Estimates, from a fitted model

Columns: ML-estimated formation enthalpy [eV/atom]; ML-estimated Young's modulus [GPa]; ML-estimated melting point [K]
VGeB [Cmcm, No. 63]: -0.46 303 1807
Tl2VAgTe4 [Fddd, No. 70]: -0.26 21.5 803
Zr3Rh0.4S0.6 [Pm-3n, No. 223]: -0.77 137 1854
TmBiO3 [P6_3/mcm, No. 193]: -2.57 120 1642
Li2Cu4Te3: -0.46 48.8 1096
Na2PtBr4: -1.23 19.3 703
Fe1.96V0.04S3O19.75H15.5: -1.27 43.8 550
SmHfZrHO5: -3.36 193 2195
Sr5As8 [C2/m, No. 12]: -0.97 68 1438
CsYS2: -2.17 69 1880
Ni(BF4)2: -2.77 52 647
Zr3Sb: -0.63 127 2001
SrBi9Sb3Te18Se: -0.26 48.6 876
Se0.47Te0.53: -0.02 38.2 620
CrS3: -0.63 90 1117
KCaO: -1.89 24.8 1163
BaRh3I11: -0.64 23.5 764
Zn2SiNa2S5: -1.15 50.0 1193
Cs3N: -0.11 10.2 571
Sc3Sb2Pt: -1.12 125 1942
Sn2Mo: -0.05 166 1492
Gd4CoO7: -3.34 166 2216
ErIO: -2.99 61 1727
HgCrO4: -1.23 44.7 889
CsEu [Pm-3m, No. 221]: -0.01 7.9 686
ZrI4: -1.01 17.2 707
Ca2CoBr6: -1.78 23.6 902
In2Ru: -0.15 160 1379
LaC6 [Pm-3m, No. 221]: -0.07 256 2319
Ga3Se4: -0.86 57 1231
MoAs2S7: -0.30 28.8 674
Tc2O5Cl4: -1.05 16.7 361